Values estimated by a neural network for known or invented materials

| Formula | Space group | System | Functional | Remark | Result |
|---|---|---|---|---|---|
| MgLuCrO4 | Imma, No. 74 | (110) surface, from the bulk band edges | ML-HSE06 | - | ionisation energy 5.72 eV |
| largely disordered NiTa electrode on amorphous HfO2, with 2 O/nm² at the interface | - | - | ML-r2SCAN | a learned potential made the glass | rigid work of separation 3.51 J/m² |
| MgPTe3 | R-3, No. 148 | H in an interstitial position | an ML model of the study of a defect (r2SCAN+rVV10, against HSE06's band edges) | further charges may be stable | E_f(defect) at EF = (EV + EC)/2 for the most favorable chemical potentials 1.56 eV |
| SrBi2HfO6 | Cm | - | ML-HSE06 | - | estimated energy gap 3.43 eV |
| KSr4GdYAl(BO3)6 | P1, No. 1 | - | ML-r2SCAN | - | bulk modulus 87 GPa |
| F-43m GaAs(110) on Pm-3m LaAlO3(110) | - | - | ML-r2SCAN+rVV10 | this method failed a lab check | work of separation 1.18 J/m² |
| La2Fe2GaSn2Ni | Amm2 | - | ML-r2SCAN | - | bulk modulus 80 GPa |
| amorphous germanium-arsenic-tellurium-selenium (17 at.% Ge, 16 at.% As, 43 at.% Te and 24 at.% Se) | - | - | ML-r2SCAN+rVV10 | a learned potential made the glass | Young's modulus of elasticity 17.9 GPa |
| amorphous indium-germanium-selenium-sulfur (5 at.% In, 15 at.% Ge, 57 at.% Se and 23 at.% S) | - | - | ML-r2SCAN | a learned potential made the glass | zero-frequency dielectric constant 8.1 |
| Ca6Ni2Sn | Immm | - | ML-r2SCAN | - | plasma energy 2.00 eV |
| Hf2AsGe2 | R-3m, No. 166 | (0001) surface | ML-r2SCAN+rVV10 | - | surface energy per unit area 0.54 J/m² |
| HfSnO4 | P2/c, No. 13 | (010) surface | an ML model of the study of adsorption in HSE06+D4 (starting from r2SCAN's structures) | - | ΔE_ads of H (HSE06-D4) -0.63 eV |